Machine-learning estimates for possibly hypothetical materials:

When Co2SeS (space group P4mm) is calculated with ML-DFT (r2SCAN), the bulk resistivity at room temperature is 38.9 μΩ·cm.
We ran ML-DFT (r2SCAN) on amorphous Fe$_{69}$Ta$_{20}$B$_{11}$ (remark: a learned potential made the glass; the modulus is about 15% above a fully relaxed glass's) and found that its elastic modulus is 159 GPa.
We ran ML-r2SCAN+rVV10 with HSE06 band edges on tetragonal CaCrO$_4$(101) with a rhombohedral RbLuS$_2$(0001) overlayer and found that its valence band offset ΔE$_v$ (positive if lower in the substrate) is 2.72 eV.
We ran ML-DFT (r2SCAN) on the (001) face of AgPdAuSiSe$_4$ (space group Iba2) (from the bulk band edges) and found that its E$_{vac}$ − E$_{VBM}$ is 5.36 eV.
When AcSi$_3$AgMo$_{12}$O$_{27}$ (space group Pnma) is calculated with ML-r2SCAN, quasi-harmonic to first order, the average linear CTE at room temperature (r2SCAN) is 4.7 ppm/°C.
We ran ML-HSE06 + SOC on the GaAs$_{1-x}$P$_x$ (x = 0.875)/In$_x$Ga$_{1-x}$P (x = 0.4375) interface on ZnSe$_{0.8125}$Te$_{0.1875}$(110) (remark: this method failed a lab check) and found that its valence band offset ΔE$_v$ (positive if lower in the second layer) is 0.18 eV.
When amorphous Sc$_2$O$_3$/Y$_2$O$_3$-doped SiO$_2$ (16 mol% Sc$_2$O$_3$ and 6.7 mol% Y$_2$O$_3$) is calculated with ML-DFT (r2SCAN) (remark: a learned potential made the glass), the predicted bandgap with tail states is 4.44 eV.
When In0.5625Ga0.4375As/AlAs on GaSb(001) is calculated with ML-HSE06 + SOC (remark: this method failed a lab check), the conduction band offset ΔE$_c$ (positive if lower in the first layer) is 0.73 eV.
When a Ta-on-Mo substitution (TaMo) in MoSe$_2$ (space group P6$_3$/mmc) (growth conditions giving the lowest defect formation energy) is calculated with ML-r2SCAN+rVV10 with HSE06 band edges (remark: further charges may be stable), the midgap formation energy is -0.36 eV.
We ran ML-r2SCAN with hybrid band edges on amorphous Ba0.9La0.1O1.05 on 4H-SiC (remark: a learned potential made the glass; this method failed a lab check) and found that its conduction-band offset ΔE$_c$ (insulator relative to the semiconductor) is -0.54 eV.
When trigonal SiTe$_2$(0001) deposited on orthorhombic LaYO$_3$(100) is calculated with ML-r2SCAN+rVV10 with HSE06 band edges (remark: this method failed a lab check), the n-type SBH is 4.59 eV.
When Zr$_2$Pd$_2$GaSb (space group I$\bar{4}$2d) is calculated with ML-DFT (r2SCAN), the effective mass of electrons is 0.67 m_e.
When P-1 In4Sn3O12(001) on P63/mmc InSe(0001) is calculated with ML-r2SCAN+rVV10 with HSE06 band edges, the valence band offset ΔE$_v$ (positive if lower in the substrate) is -2.08 eV.
When Mg$_2$ZnO$_3$ (space group P2$_1$/m) is calculated with ML-DFT (r2SCAN), the low-frequency dielectric constant is 14.1.
When interstitial Sb (Sb$_{i}$) in Bi$_2$GeS$_4$ (space group R$\bar{3}$m) is calculated with an ML model of the study of a defect (r2SCAN+rVV10, against HSE06's band edges) (remark: further charges may be stable), the defect formation energy for a midgap Fermi level, minimized over the allowed atomic chemical potentials is 0.10 eV.
When Pt$_5$AsSe$_4$ (space group I4/m) is calculated with ML-DFT (r2SCAN), the formation enthalpy is -0.31 eV/atom.
We ran ML-DFT (r2SCAN) on dilute-limit Mg incorporation in Mn (space group I$\bar{4}$3m) and found that its solution enthalpy referenced to the pure solute element is 0.16 eV.
When amorphous Fe$_{61}$B$_{29}$W$_{10}$ is calculated with ML-DFT (r2SCAN) (remark: a learned potential made the glass), the energy of formation ΔE$_f$ is 0.04 eV/atom.
When cubic LaPd$_3$(111) deposited on tetragonal Bi$_2$O$_2$Te(101) is calculated with ML-r2SCAN+rVV10 with HSE06 band edges (remark: this method failed a lab check), the n-type SBH is -0.56 eV.
When amorphous P$_{88}$Te$_{10}$Al$_2$ is calculated with ML-r2SCAN+rVV10 (remark: a learned potential made the glass), the density is 3.19 g cm⁻³.
When GeYAgSe$_3$ (space group Cmcm) is calculated with ML-r2SCAN and r2SCAN+rVV10, the high-frequency dielectric constant ε$_∞$ is 11.4.
We ran ML-r2SCAN+rVV10 with HSE06 band edges on tetragonal BaTiO$_3$(110) with a rhombohedral KLaO$_2$(10$\bar{1}$4) overlayer, coincidence cell 2 and found that its valence band offset ΔE$_v$ (positive if lower in the substrate) is 1.12 eV.
We ran ML-r2SCAN+rVV10 on Pt$_3$Sn(111) deposited on Ta-terminated ε-TaN-structured TaN(0001) (remark: this method failed a lab check) and found that its separation work is 5.27 J m-2.
When NaPuMoO4(SO4) (space group I-4) is calculated with ML-DFT (r2SCAN) (remark: without LO-TO splitting), the maximum zone-center phonon frequency (no LO-TO splitting) is 1060 1/cm.